# Neural-network predictions for real and hypothetical materials (not simulated directly)

When VFeCo3B (P6/mmm) is calculated with ML-DFT-r2SCAN, the elastic constant C44 is 83 GPa. When C5H8BrNO3 (P212121) is calculated with ML-DFT-r2SCAN, the Eg (r2SCAN, no SOC) is 4.5 eV.